Estimates, from a fitted model

Hi all, just a reminder that the ML-estimated Debye temperature Θ_D of MgPt1.175Mn0.075Ge is 230 K.